# Neural-network predictions for known or invented materials (not first-principles results)

- TaNbGe2Pt2Se6 (space group P-4m2): ML-r2SCAN+rVV10 predicted band gap 0.0 eV